Machine-learning estimates for known or invented materials

crystal, space group, case, theory, surface energy per unit area [J m-2]
P4S6, P21/m, (10-1) surface, ML-r2SCAN+rVV10, 0.13